# Learned estimates of DFT results for possibly hypothetical materials

ML-r2SCAN predicts that tetragonal RbLiF4 in I4/mcm, #140 has a r2SCAN band gap without spin-orbit coupling of 2.1 eV.

ML-r2SCAN gives triclinic Tl2Se3O7 in P-1, #2 a r2SCAN band gap without spin-orbit coupling of 3.3 eV.

ML-r2SCAN gives Al2OSe2 in I41md a r2SCAN band gap without spin-orbit coupling of 2.8 eV.

ML-r2SCAN gives orthorhombic Zn2PbO4 in Pbam, #55 a r2SCAN band gap without spin-orbit coupling of 0.6 eV.

ML-r2SCAN predicts that monoclinic Ga3O3As in Pm, #6 has a r2SCAN band gap without spin-orbit coupling of 1.1 eV.

ML-r2SCAN predicts that orthorhombic Rb2BaCdSb2 in Pmc21, #26 has a r2SCAN band gap without spin-orbit coupling of 0.6 eV.

ML-r2SCAN predicts that BaScGa3S7 in Cmm2 has a r2SCAN band gap without spin-orbit coupling of 2.6 eV.

ML-r2SCAN gives rhombohedral SrNd2SnO6 in R-3, #148 (remark: 4f levels left out) a r2SCAN band gap without spin-orbit coupling of 4.5 eV.

ML-r2SCAN predicts that triclinic S10H20MoCl2O2 in P-1, #2 has a r2SCAN band gap without spin-orbit coupling of 1.4 eV.

ML-r2SCAN predicts that cubic RbYbBr3 in Pm-3m, #221 has a r2SCAN band gap without spin-orbit coupling of 0.6 eV.

ML-r2SCAN predicts that monoclinic Tl2CeCu2S4 in C2/m, #12 has a r2SCAN band gap without spin-orbit coupling of 0.5 eV.

ML-r2SCAN gives C34H22N2S6 in P-1 a r2SCAN band gap without spin-orbit coupling of 1.6 eV.

ML-r2SCAN predicts that orthorhombic Cs2GeSe2 in Ibam, #72 has a r2SCAN band gap without spin-orbit coupling of 1.7 eV.

ML-r2SCAN predicts that trigonal Tl3IBr2 in P-3m1, #164 has a r2SCAN band gap without spin-orbit coupling of 2.3 eV.

ML-r2SCAN gives tetragonal Mg2BiNbO6 in P4mm, #99 a r2SCAN band gap without spin-orbit coupling of 2.6 eV.

ML-r2SCAN gives Ba2Ca2Bi2SbAsO12 in C2 a r2SCAN band gap without spin-orbit coupling of 2.6 eV.

ML-r2SCAN gives CsRbZrO3 in C2/c a r2SCAN band gap without spin-orbit coupling of 4.0 eV.

ML-r2SCAN predicts that trigonal CeRuI6 in P31m, #157 has a r2SCAN band gap without spin-orbit coupling of 0.5 eV.

ML-r2SCAN gives monoclinic C15H15FeN2O4 in Cc, #9 a r2SCAN band gap without spin-orbit coupling of 1.9 eV.

ML-r2SCAN predicts that tetragonal CsCaSb in P4/nmm, #129 has a r2SCAN band gap without spin-orbit coupling of 2.0 eV.

ML-r2SCAN predicts that Sr4SiSnTe4Se4 in C2/m has a r2SCAN band gap without spin-orbit coupling of 0.6 eV.

ML-r2SCAN gives tetragonal Rb5LuW4O16 in I41/a, #88 a r2SCAN band gap without spin-orbit coupling of 5.2 eV.

ML-r2SCAN predicts that monoclinic AgAsNO2F9 in C2/c, #15 has a r2SCAN band gap without spin-orbit coupling of 1.8 eV.

ML-r2SCAN predicts that rhombohedral BaSrBiTaO6 in R3, #146 has a r2SCAN band gap without spin-orbit coupling of 3.1 eV.

ML-r2SCAN predicts that Sr3La4O9 in P-62c has a r2SCAN band gap without spin-orbit coupling of 3.6 eV.

ML-r2SCAN predicts that tetragonal Ti3Pt4Sb4 in I-42m, #121 has a r2SCAN band gap without spin-orbit coupling of 1.0 eV.

ML-r2SCAN gives Ge4H10Pb5C6O20 in P-4m2 a r2SCAN band gap without spin-orbit coupling of 3.9 eV.

ML-r2SCAN gives BaLaAlO4 in Cmcm a r2SCAN band gap without spin-orbit coupling of 3.5 eV.

ML-r2SCAN gives K2CaSnS4 in I-42m a r2SCAN band gap without spin-orbit coupling of 3.1 eV.

ML-r2SCAN predicts that monoclinic Bi8H4N16O2 in P21/c, #14 has a r2SCAN band gap without spin-orbit coupling of 1.6 eV.

ML-r2SCAN predicts that orthorhombic CaIn6SiS12 in Immm, #71 has a r2SCAN band gap without spin-orbit coupling of 1.2 eV.

ML-r2SCAN gives Sr5Ca3Mg2Zr2S2O20 in Pmmn a r2SCAN band gap without spin-orbit coupling of 3.8 eV.